Surrogate-model predictions

Calculations on Pm-3m TiRu(110) on R-3m Cs2O(0001) with ML-estimated r2SCAN+rVV10 (remark: this method failed a lab check: work of separation) yield an interface separation energy of 0.65 J m-2.